Learned estimates of DFT results for materials that may not exist (not first-principles results):

With ML-r2SCAN+rVV10 with HSE06 band edges, we obtain for the In(001)/single-layer WSe2 junction (remark: this method failed a lab check) an electron barrier height of 0.7 eV. Calculations on the PdBi2/single-layer antimonene junction with ML-r2SCAN+rVV10 with HSE06 band edges (remark: this method failed a lab check) yield an electron barrier height of 0.6 eV. With ML-r2SCAN+rVV10 with HSE06 band edges, we obtain for the Ti(10-10)/single-layer PdSe2 junction (remark: this method failed a lab check) an electron barrier height of 1.2 eV. Calculations on monolayer phosphorene on Hf(0001) with ML-r2SCAN+rVV10 with HSE06 band edges (remark: this method failed a lab check) yield an electron barrier height of 0.8 eV. With ML-r2SCAN+rVV10 with HSE06 band edges, we obtain for the RuO2(110)/single-layer ZrS2 junction (remark: this method failed a lab check) an electron barrier height of 0.6 eV. With ML-r2SCAN+rVV10 with HSE06 band edges, we obtain for the Cr(110)/single-layer PbI2 junction (remark: this method failed a lab check) an electron barrier height of 1.0 eV. With ML-r2SCAN+rVV10 with HSE06 band edges, we obtain for the Zr(0001)/single-layer InSe junction (remark: this method failed a lab check) an electron barrier height of 1.0 eV. Calculations on the W(100)/single-layer MoSe2 junction with ML-r2SCAN+rVV10 with HSE06 band edges (remark: this method failed a lab check) yield an electron barrier height of 0.8 eV.